crystal; symmetry; system; functional; remark; result
Ta(100)/Cs2O(0001); -; -; ML-r²SCAN+rVV10 with HSE06 band edges; this method failed a lab check; ΦBn 1.7 eV
MgB2C2; Cmce; substitutional N impurity at the C site (NC); ML-r²SCAN with HSE06 band edges; further charges may be stable; (0/+1) thermodynamic transition level above the valence band edge 1.8 eV
Ba4HoPoIr2; F-43m; -; ML-DFT (r2SCAN); -; plasma energy 2.3 eV
magnesium selenide (MgSe); Fm-3m; migration of the Mg vacancy, ion charge: 2, path: the easiest; ML-HSE06 on a learned potential's paths; -; Em 1.0 eV
cadmium telluride (CdTe); F-43m; -; ML-r²SCAN+rVV10; without LO-TO splitting; highest phonon wavenumber at q = 0 (without LO–TO splitting) 136 cm-1
MgCu2(100)/Cu2ZnSnSe4(001), fit 3; -; -; ML-r²SCAN+rVV10 with HSE06 band edges; this method failed a lab check; ΦBn 0.1 eV
Ti5ZnBi3(11-20) surface; P6_3/mcm; -; ML-RPBE; -; RPBE adsorption energy of H -1.0 eV
Li2HgP2S6; C2/c; -; ML-r²SCAN+rVV10; -; CBM effective mass 0.6 m₀